Rough figures, taken from calculations and perturbed at random

{"compound": "4H-SiC", "space_group": "P63mc", "system": "C_Si-F_C complex", "method": "approximate HSE06", "+2/+1 charge-state transition energy above the VBM [eV]": 1.89}
{"compound": "m-ZrO2", "system": "La_Zr substitutional defect paired with the Ta-on-Zr substitution at nearest-neighbour distance", "method": "approximate HSE06", "ε(0/-1) referenced to the valence band edge [eV]": 4.98}
{"compound": "silicon", "system": "Sb substituting for Si with a single As atom replacing Si as its nearest neighbour", "method": "approximate HSE06", "ε(+2/+1) referenced to the valence band edge [eV]": 1.23}
{"compound": "monoclinic HfO2", "system": "Ca on Hf's site next to N on O's site", "method": "approximate HSE06", "transition level above valence band (+1/0) [eV]": 1.89}